compound, symmetry, case, functional, valence band maximum below the vacuum level [eV]
tetragonal Na2Bi2Ti3O10, #139, "(110) facet, from the bulk band edges", ML-HSE06, 6.76